README: all listed values are machine-learned estimates of what the stated method would give and should not be cited as calculations or measurements. Some random noise has been added.

Result for interstitial Zr held at a vacancy decorated with four Bi on adjacent substitutional sites in diamond cubic Si (Fd3̄m), ML-HSE06 level, trapping energy (energy released when the neutral cluster binds one more neutral interstitial): about 1.0 eV.
For the complex formed by a Li interstitial defect and Mn substituting for Si in zinc-blende Si0.5Ge0.5 (F-43m, modeled as an ordered alloy), we find the ML-HSE06 pairing energy (> 0 is attractive) for neutral pair from neutral constituents to be 1.3 eV.
We report the ML-HSE06 stepwise interstitial binding energy for Hf at an interstitial site held at the vacancy-dopant cluster S4V in Si-I (remark: all defects neutral) as about 1.6 eV.
This section concerns a W–W defect pair (WGe–WSi) in zinc-blende SiGe (F-43m, cubic, atomically ordered alloy), whose binding energy of the complex (neutral pair from neutral constituents, positive if bound) in ML-HSE06 is 1.4 eV.
